These calculated values have been blurred a little, so none is exact

We ran approximate HSE on a pair made of a vacant O site and a C substitutional on Si in quartz (SiO2) (P3221, no. 154) (remark: C_Si–v_O(0) may not be converged; C_Si–v_O(0) has rearranged away from the named sites) and found that its binding energy of the complex (C_Si^{0} + Va_O^{0} -> (C_Si–Va_O)^{0}, isolated defects minus complex) is 0.04 eV. When a pair made of a Sn substitutional on Ga and a Mg substitutional on Ga in zinc-blende GaAs is calculated with approximate HSE, the binding energy of the complex (Mg_Ga^{-} + Sn_Ga^{+} -> (Mg_Ga–Sn_Ga)^{0}, isolated defects minus complex) is 0.42 eV. We ran approximate HSE on a pair made of a vacant La site and a Sr substitutional on La in rhombohedral LaAlO3 (remark: Sr_La–v_La(0) has rearranged away from the named sites; the host may rearrange around Sr_La–v_La(0)) and found that its binding energy of the complex (neutral pair from neutral constituents, isolated defects minus complex) is 0.83 eV. When a pair made of F in an interstitial position and a Ca substitutional on Ga in wurtzite GaN is calculated with approximate HSE (remark: Ca_Ga–F_i can rearrange into a lower defect), the (-/2-) CTL above the VBM is 1.37 eV. We ran approximate HSE on a pair made of a vacant O site and a Zn substitutional on Al in alpha-Al2O3 (R-3c, no. 167) and found that its binding energy of the complex (Fermi level at the conduction band minimum, isolated defects minus complex) is 0.5 eV. We ran approximate HSE on interstitial Mo (Mo_i) diffusion in Cu2O (Pn-3m, no. 224) (cuprite, +2 charge state) (remark: The search reached its limit of time before it had tried every likely hop, so a lower path is likelier than usual) and found that its energy barrier for three-dimensional migration is 1.18 eV. We ran approximate HSE on a vacancy of O next to interstitial H in wurtzite BeO (P63mc) (remark: the atom fills the vacancy) and found that its (3+/+) CTL above the VBM is 1.22 eV. We ran approximate HSE on Sn on In's site next to a vacancy of Ga in CuAu-I ordered InGaAs2 (P-4m2) (an ordered alloy) (remark: Sn_In–v_Ga can rearrange into a lower defect) and found that its (-/2-) CTL above the VBM is 0.28 eV.